Q: What does ML-r2SCAN give for Nb3Se4 (R3m)?
A: The interband ε2 (3 eV) is 12.

Q: What does ML-r2SCAN give for AlNiCoY (#216)?
A: The interband ε2 (3 eV) is 10.